Estimates, from a fitted model

Columns: ML-estimated bulk modulus [GPa]; ML-estimated polycrystalline Young's modulus [GPa]; ML-estimated formation energy [eV per atom]
Ca0.42Ni4Sb10.8Ge1.2 = 85, 109, -0.22
LiAg3Bi2O6 = 75, 62, -0.92
Ag4Sm3P4 = 84, 114, -0.83
NiFeSrAs2 = 61, 84, -0.65
RhIn5Ba = 55, 77, -0.45
As3N5 = 55, 107, 0.38
FeAlNi2 = 158, 147, -0.34
SnBrO = 26.3, 37.7, -1.33
orthorhombic perovskite GaTbO3 = 189, 239, -3.12
AgIn0.82Al0.18Se2 = 47.0, 39.6, -0.51
NaGdW2O8 (space group Pbcn) = 100, 99, -2.67
NiBaAsF = 64, 76, -1.96
Zr3B4 = 200, 400, -0.95
Nb11.8Ni1.2 = 186, 147, -0.05
NdIS = 33.1, 41.3, -2.11
ditellurium chloride (Te2Cl) = 22.5, 30.1, -0.28